| Formula | Method | Remark | Schottky barrier height for electrons [eV] |
|---|---|---|---|
| iron platinum (001) on a calcium iodide (0001) substrate | ML-r²SCAN+rVV10 with HSE06 band edges | this method failed a lab check | 1.5 |
| nickel germanide (001) on a hafnium diselenide (0001) substrate | ML-r²SCAN+rVV10 with HSE06 band edges | this method failed a lab check | 0.2 |